Estimated by a model fitted to DFT

We ran estimated HSE06 on C on Hf's site next to W on Hf's site in m-HfO2 (remark: shallow levels aren't counted) and found that its location of ε(-3/-4) above the valence band edge is 4.96 eV. When O on Si moving with a neighbouring V_Si in the +2 charge state in 4H-SiC is calculated with ML-predicted r2SCAN, the kinetic barrier to long-range diffusion is 7.3 eV. When Mo(i) with charge +1 in Al2O3 (θ-phase) is calculated with surrogate r2SCAN, the diffusion barrier is 0.59 eV. We ran ML-HSE06 on In on Ga's site next to Ta on Ga's site in wurtzite GaN [P63mc] and found that its binding energy of the complex formed via In_Ga(0) + Ta_Ga(+2) → In_Ga–Ta_Ga(+2) is 0.07 eV.